Cl1 Dy1 Er2 O6 S2's room-temperature ML-estimated modulus of rigidity is 58 GPa. O1 Ta2's room-temperature ML-estimated modulus of rigidity is 173 GPa.